Approximate values from a learned model for materials that may not exist:

[ML-r2SCAN] Ga₄Ir₃La₂MoRh₃ (space group P4̄m2, tetragonal), (001) surface: surface formation energy = 1.57 J/m2
[ML-r2SCAN] RbIn3Ta3WS12 (space group R-3m), (01-15) surface: surface formation energy = 0.21 J/m2
[ML-r2SCAN] IrO₆Sr₃ (space group P1, triclinic), (1̄11) surface: surface formation energy = 0.97 J/m2
[ML-r2SCAN] BaN₂Sn (space group R3̄m, rhombohedral), (0001) surface: surface formation energy = 0.57 J/m2
[ML-r2SCAN] PdTa₄ (space group Fmmm, orthorhombic), (010) surface: surface formation energy = 2.46 J/m2
[ML-r2SCAN+rVV10] Sn3Cs3O (space group Pmn21), (110) surface: surface formation energy = 0.27 J/m2
[ML-r2SCAN] AlCrTa2S8 (space group Imm2), (011) surface: surface formation energy = 0.24 J/m2
[ML-r2SCAN+rVV10] ordered Mg₀.₇₅Zn₀.₂₅Te (space group Cm, monoclinic), (401̄) surface: surface formation energy = 0.45 J/m2